Machine-learning estimates, not calculations

surrogate r2SCAN+rVV10 predicts that the hexagonal Tl(10-11)/cubic SrS(100) interface (remark: this method failed a lab check: work of separation) has an interface separation energy of 0.5 J/m². surrogate r2SCAN+rVV10 predicts that the interface between Pb(001) and Ti-terminated Ti3SiC2(0001) (remark: this method has passed no lab check, and failed one on pairs that react) has a work of interfacial separation per unit area of 2.5 J/m².